Estimates from a network trained on simulations for real and hypothetical materials:

We ran ML-r²SCAN+rVV10 on orthorhombic Ce4Gd2Br3N6O22F (Amm2) and found that its hole mass is 27.0 m_e.

We ran ML-DFT-r2SCAN on triclinic Ni3ZnW4O16 (P1) and found that its hole mass is 5.1 m_e.

When Pb2HIO6 (P1) is calculated with ML-DFT-r2SCAN, the hole mass is 1.96 m_e.

We ran ML-DFT-r2SCAN on Sr2YbPaO6 (Fm-3m) and found that its hole mass is 2.85 m_e.

When monoclinic RbZrS2F (P21/m) is calculated with ML-DFT-r2SCAN, the hole mass is 1.05 m_e.

When monoclinic NaH2Cl3 (P21/m) is calculated with ML-r²SCAN+rVV10, the hole mass is 2.72 m_e.

We ran ML-r²SCAN+rVV10 on TlLaTeS (R-3m) and found that its hole mass is 0.57 m_e.

We ran ML-r²SCAN+rVV10 on trigonal LiAgAt2 (P3m1) and found that its hole mass is 1.08 m_e.

When cubic Sr3N2 (strontium nitride) (Ia-3) is calculated with ML-DFT-r2SCAN, the hole mass is 5.5 m_e.

When orthorhombic VF4 (vanadium tetrafluoride) (Cmmm) is calculated with ML-r²SCAN+U+rVV10, the hole mass is 11.5 m_e.

When K2SrCr2O8 (R-3m) is calculated with ML-DFT-r2SCAN, the hole mass is 3.7 m_e.

When hexagonal InSb2P6O18F3 (P63/m) is calculated with ML-DFT-r2SCAN, the hole mass is 3.9 m_e.

When trigonal BaSrV4N8 (P-31m) is calculated with ML-DFT-r2SCAN, the hole mass is 1.86 m_e.

When orthorhombic Rb2LiSbBr6 (Amm2) is calculated with ML-r²SCAN+rVV10, the hole mass is 1.84 m_e.

We ran ML-r²SCAN+rVV10 on B10H10F2O6 (P-1) and found that its hole mass is 5.9 m_e.

We ran ML-DFT-r2SCAN on tetragonal Sr2PtH6 (I4/mmm) and found that its hole mass is 0.44 m_e.

When trigonal Tl3Cu2PdF9 (P3m1) is calculated with ML-DFT-r2SCAN, the hole mass is 3.03 m_e.

We ran ML-HSE06 with spin-orbit coupling where it matters, averaged at 300 K, over all directions on cubic ZrNH (F-43m) and found that its mean hole mass in HSE06 is 0.71 mₑ.

When trigonal LaF3 (lanthanum fluoride) (P-3m1) is calculated with ML-DFT-r2SCAN, the hole mass is 2.99 m_e.

When Ti2Ag6GeH12F6 (P-42m) is calculated with ML-DFT-r2SCAN, the hole mass is 0.99 m_e.

We ran ML-DFT-r2SCAN on monoclinic Fe3BaMg4O12 (Pm) and found that its hole mass is 4.1 m_e.

We ran ML-DFT-r2SCAN on cubic CaAl2O4 (monocalcium aluminate) (Fd-3m) and found that its hole mass is 3.21 m_e.

We ran ML-r²SCAN+U on tetragonal K4NpMnCoSi3O14 (I4/mmm) and found that its hole mass is 7.7 m_e.

We ran ML-r²SCAN+rVV10 on triclinic Tl3CBr5 (P-1) and found that its hole mass is 1.15 m_e.

We ran ML-r²SCAN+rVV10 on monoclinic Y2Te3 (yttrium(III) telluride) (P21/m) and found that its hole mass is 0.58 m_e.

When monoclinic BaAs2S4 (P21/c) is calculated with ML-r²SCAN+rVV10, the hole mass is 1.59 m_e.

We ran ML-r²SCAN+rVV10 on trigonal Sr8I2N4ClF (P3m1) and found that its hole mass is 16.0 m_e.

When trigonal Rb3V2Ge3WF18 (P312) is calculated with ML-r²SCAN+U+rVV10, the hole mass is 38 m_e.

When tetragonal Ag2MgGeTe4 (I-42m) is calculated with ML-r²SCAN+rVV10, the hole mass is 0.53 m_e.

When CuScTeO6 (P42nm) is calculated with ML-DFT-r2SCAN, the hole mass is 2.15 m_e.

We ran ML-r²SCAN+rVV10 on monoclinic Sc2Si2O7 (scandium disilicate) (P21/c) and found that its hole mass is 3.4 m_e.

When rhombohedral AgV(SO4)2 (R-3) is calculated with ML-r²SCAN+U, the hole mass is 6.3 m_e.